Surrogate-model predictions for known or invented materials (not calculations).

Crystal & Space group & Method & Elastic constant (C66) [GPa] \\
\hline
Ba$_{7}$SrAg$_{5}$Pd$_{8}$Pt$_{35}$ & I-4m2, #119 & ML-DFT-r2SCAN & 55.2 \\
TiTeF8 & Pnma & ML-r2SCAN+rVV10 & 10.7 \\
Ba$_{2}$Co$_{7}$F$_{18}$ & P-1, #2 & ML-r2SCAN+U & 32.9 \\
SrCa$_{2}$SnS$_{4}$ & P2/m, #10 & ML-r2SCAN+rVV10 & 35.5 \\
Pd$_{6}$AgCr & C2/m, #12 & ML-DFT-r2SCAN & 74.6 \\
Mg$_{3}$Ta$_{2}$Nb$_{9}$Cr$_{2}$ & Amm2, #38 & ML-DFT-r2SCAN & 40.6 \\
PdBi2Te4 & C2/m & ML-DFT-r2SCAN & 10.8 \\
CaPt$_{2}$Ga$_{4}$ & I4/mmm, #139 & ML-DFT-r2SCAN & 50.7 \\
BaNiSe$_{2}$ & P4/nmm, #129 & ML-DFT-r2SCAN & 32.7 \\
La3Mg2RuO9 & P21/c & ML-DFT-r2SCAN & 80.7 \\
ZnTe2O5 & Pbcn & ML-r2SCAN+U & 38.2 \\
KY(CO3)2 & P-1 & ML-DFT-r2SCAN & 33.3 \\
Y$_{2}$IrCuSn$_{4}$ & Amm2, #38 & ML-DFT-r2SCAN & 39.5 \\
Ba$_{3}$Sr$_{3}$Pb$_{2}$O$_{10}$ & Ima2, #46 & ML-DFT-r2SCAN & 38.6 \\
Al2RuN3 & Immm & ML-DFT-r2SCAN & 171.6 \\
Y$_{2}$Mg$_{4}$NiPt & Amm2, #38 & ML-DFT-r2SCAN & 57.0 \\